Output of a DFT surrogate for possibly hypothetical materials.

[ML-r²SCAN] film of AuHf on a-ZrO2 (remark: a learned potential made the glass): unrelaxed work of separation = 3.51 J/m²
[ML-r²SCAN] W3Cd on amorphous HfO2 (remark: a learned potential made the glass): unrelaxed work of separation = 1.32 J/m²
[ML-r²SCAN] crystalline ZrC on amorphous ZrO2 with 7 O/nm² between them (remark: a learned potential made the glass): unrelaxed work of separation = 2.84 J/m²
[ML-r²SCAN] film of TaNb on a-ZrO2 (remark: a learned potential made the glass): unrelaxed work of separation = 3.54 J/m²
[ML-r²SCAN] largely disordered Pb3Ti on amorphous HfO2 (remark: a learned potential made the glass): unrelaxed work of separation = 1.10 J/m²
[ML-r²SCAN] film of crystalline Hf3AlN4 on a-SiO2 (remark: a learned potential made the glass): unrelaxed work of separation = 1.02 J/m²
[ML-r²SCAN] film of Zn3Ba on a-ZrO2 (remark: a learned potential made the glass): unrelaxed work of separation = 1.89 J/m²
[ML-r²SCAN] film of TaAl on a-HfO2 (remark: a learned potential made the glass): unrelaxed work of separation = 2.23 J/m²
[ML-r²SCAN] Sr3Ni on amorphous HfSiO4 with 2 O/nm² between them (remark: a learned potential made the glass): unrelaxed work of separation = 2.34 J/m²
[ML-r²SCAN] Y3Nb on amorphous Al2O3 (remark: a learned potential made the glass): unrelaxed work of separation = 3.91 J/m²
[ML-r²SCAN] film of largely disordered Hf3Be on a-ZrO2, with 7 O/nm² at the interface (remark: a learned potential made the glass): unrelaxed work of separation = 3.58 J/m²
[ML-r²SCAN] film of crystalline IrPt on a-SiO2 (remark: a learned potential made the glass): unrelaxed work of separation = 0.46 J/m²
[ML-r²SCAN] film of PdZr on a-Al2O3 (remark: a learned potential made the glass): unrelaxed work of separation = 2.75 J/m²
[ML-r²SCAN] film of largely disordered CaAu on a-Al2O3, with 2 O/nm² at the interface (remark: a learned potential made the glass): unrelaxed work of separation = 2.67 J/m²
[ML-r²SCAN] Nb3Cd on amorphous Al2O3 (remark: a learned potential made the glass): unrelaxed work of separation = 1.24 J/m²
[ML-r²SCAN] largely disordered ScTc on amorphous ZrO2 with 4.5 O/nm² between them (remark: a learned potential made the glass): unrelaxed work of separation = 4.64 J/m²
[ML-r²SCAN] Al3Nb on amorphous Al2O3 (remark: a learned potential made the glass): unrelaxed work of separation = 1.51 J/m²
[ML-r²SCAN] film of crystalline PtRu on a-ZrO2 (remark: a learned potential made the glass): unrelaxed work of separation = 1.59 J/m²
[ML-r²SCAN] crystalline TiVN2 on amorphous Al2O3 with 4.5 O/nm² between them (remark: a learned potential made the glass): unrelaxed work of separation = 3.35 J/m²
[ML-r²SCAN] film of Mo3Si on a-SiO2 (remark: a learned potential made the glass): unrelaxed work of separation = 1.07 J/m²
[ML-r²SCAN] film of Rh3Fe on a-Al2O3 (remark: a learned potential made the glass): unrelaxed work of separation = 1.42 J/m²
[ML-r²SCAN] film of Ti3Y on a-HfO2, with 2 O/nm² at the interface (remark: a learned potential made the glass): unrelaxed work of separation = 4.04 J/m²
[ML-r²SCAN] film of BiZn on a-Al2O3 (remark: a learned potential made the glass): unrelaxed work of separation = 0.37 J/m²
[ML-r²SCAN] film of MoTa on a-SiO2 (remark: a learned potential made the glass): unrelaxed work of separation = 2.15 J/m²